# Approximate values from a learned model for known or invented materials

crystal  space group  case  functional  result
Sn₅Mn₂₃Lu₆La₃  Fm3̄m  -  ML-DFT-r2SCAN  total solar absorptance of an opaque surface 45.1 %
Ga₅Co₃  P1̄  -  ML-DFT-r2SCAN  bulk resistivity × electron mean free path 56.3 ×10⁻¹⁶ Ω m²
KSbH₂Br₈  P1̄  -  ML-DFT-HSE06  estimated band gap with SOC 2.04 eV
SnCdK₂S₄  C2  -  ML-DFT-r2SCAN  volume per atom 27.8 Å³ per atom
NbAs  Cmcm  -  ML-DFT-r2SCAN  mean sound speed 3.74 km s⁻¹
Cu₈Be₄Ca₃SrTe₁₆  Pm  -  ML-r2SCAN+rVV10  ZPVE 28.1 meV atom⁻¹
SnCa₂O₄  Imma  at 300 K  ML-DFT-r2SCAN  phonon thermal conductivity parallel to c 12.3 W/(m·K)
AlCo₆Ge  P4/mmm  -  ML-DFT-r2SCAN  ρλ along the most favorable axis 9.9 ×10⁻¹⁶ Ω m²
Li3LaBi2S6  P1  -  ML-DFT-r2SCAN  volume per atom 22.3 Å³ per atom
K3La2AcS6  C2/m  -  ML-r2SCAN+rVV10 shifted to the HSE06 gap  η_max of an ideal 0.5 μm thick solar cell (direct transitions only) 0.4 %
AlPt₆P  P4/mmm  -  ML-DFT-r2SCAN  Im ε_inter at ħω = 5 eV 8.34
Pt₂MgCaSb  I4̄m2  -  ML-DFT-r2SCAN  Im ε_inter at ħω = 5 eV 5.92